{"compound": "InS3", "space_group": "P1, no. 1", "system": "neutral indium-site vacancy, indium chemical potential at its upper limit", "method": "ML-r2SCAN meta-GGA", "ΔEf [eV]": 2.55}
{"compound": "Cu2MgSnTe4", "space_group": "I-42m, no. 121", "system": "neutral copper-site vacancy, copper chemical potential at its upper limit", "method": "ML-r²SCAN+rVV10", "ΔEf [eV]": 0.28}
{"compound": "AuInPbTe4", "space_group": "I-4, no. 82", "system": "neutral tellurium-site vacancy, tellurium chemical potential at its upper limit", "method": "ML-r2SCAN meta-GGA", "ΔEf [eV]": 1.22}
{"compound": "NiB4O7", "space_group": "Cmcm", "system": "neutral O vacancy, O-rich", "method": "ML-r²SCAN+U", "ΔEf [eV]": 6.37}
{"compound": "Mo2LaS2", "space_group": "P21/m, no. 11", "system": "neutral sulfur-site vacancy, sulfur chemical potential at its upper limit", "method": "ML-r2SCAN meta-GGA", "ΔEf [eV]": 3.87}
{"compound": "Mg4ThN4", "space_group": "P4/nbm, no. 125", "system": "neutral nitrogen-site vacancy, nitrogen chemical potential at its upper limit", "method": "ML-r2SCAN meta-GGA", "ΔEf [eV]": 3.07}
{"compound": "fresnoite-type Tl2V3O8", "system": "neutral thallium-site vacancy, thallium chemical potential at its upper limit", "method": "ML-r²SCAN+U", "ΔEf [eV]": 1.59}
{"compound": "Na3Zn3N", "space_group": "Fd-3m, no. 227", "system": "neutral zinc-site vacancy, zinc chemical potential at its upper limit", "method": "ML-r2SCAN meta-GGA", "ΔEf [eV]": 0.62}
{"compound": "Sc2Cu3Si2", "space_group": "Pbam, no. 55", "system": "neutral copper-site vacancy, copper chemical potential at its upper limit", "method": "ML-r2SCAN meta-GGA", "ΔEf [eV]": 1.30}
{"compound": "Ti3Pt2O10", "space_group": "Cmm2, no. 35", "system": "neutral oxygen-site vacancy, oxygen chemical potential at its upper limit", "method": "ML-r2SCAN meta-GGA", "ΔEf [eV]": 2.31}
{"compound": "Sc2OSe2", "space_group": "C2/m, no. 12", "system": "neutral oxygen-site vacancy, oxygen chemical potential at its upper limit", "method": "ML-r2SCAN meta-GGA", "ΔEf [eV]": 6.16}
{"compound": "CuAlSeS", "space_group": "Cc, no. 9", "system": "neutral copper-site vacancy, copper chemical potential at its upper limit", "method": "ML-r²SCAN+rVV10", "ΔEf [eV]": 0.37}
{"compound": "ZnSi3ON4", "space_group": "C2/m, no. 12", "system": "neutral oxygen-site vacancy, oxygen chemical potential at its upper limit", "method": "ML-PBE0", "ΔEf [eV]": 5.21}
{"compound": "LuZn2GaB2Ir4", "space_group": "P1", "system": "neutral Zn vacancy, Zn-rich", "method": "ML-r2SCAN meta-GGA", "ΔEf [eV]": 1.18}
{"compound": "MgH2P2O7", "space_group": "C2/c", "system": "neutral Mg vacancy, Mg-rich", "method": "ML-r²SCAN+U", "ΔEf [eV]": 11.57}
{"compound": "Ir2Al3Si3", "space_group": "P21/c, no. 14", "system": "neutral iridium-site vacancy, iridium chemical potential at its upper limit", "method": "ML-r2SCAN meta-GGA", "ΔEf [eV]": 3.82}
{"compound": "Nb3Fe8Ir", "space_group": "Ima2", "system": "neutral Ir vacancy, Ir-rich", "method": "ML-r2SCAN meta-GGA", "ΔEf [eV]": 2.86}
{"compound": "Y5Si4", "space_group": "Cmce, no. 64", "system": "neutral yttrium-site vacancy, yttrium chemical potential at its upper limit", "method": "ML-r2SCAN meta-GGA", "ΔEf [eV]": 2.67}
{"compound": "RbBa7Sb3Te3", "space_group": "R3, no. 146", "system": "neutral tellurium-site vacancy, tellurium chemical potential at its upper limit", "method": "ML-r²SCAN+rVV10", "ΔEf [eV]": 4.62}
{"compound": "anti-ThCr2Si2-type Dy2BiO2", "system": "neutral oxygen-site vacancy, oxygen chemical potential at its upper limit", "method": "ML-r2SCAN meta-GGA", "ΔEf [eV]": 6.26}
{"compound": "LiBa2CuAs2", "space_group": "P-6m2", "system": "neutral Ba vacancy, Ba-rich", "method": "ML-r²SCAN+rVV10", "ΔEf [eV]": 3.54}
{"compound": "MgTi7C4N4", "space_group": "I4/mmm, no. 139", "system": "neutral nitrogen-site vacancy, nitrogen chemical potential at its upper limit", "method": "ML-r2SCAN meta-GGA", "ΔEf [eV]": 2.66}
{"compound": "Li6CaTh2Zr2N8", "space_group": "R-3m, no. 166", "system": "neutral nitrogen-site vacancy, nitrogen chemical potential at its upper limit", "method": "ML-r2SCAN meta-GGA", "ΔEf [eV]": 3.92}
{"compound": "MgSiP2", "space_group": "I-42d", "system": "neutral Mg vacancy, Mg-rich", "method": "ML-r2SCAN meta-GGA", "ΔEf [eV]": 4.36}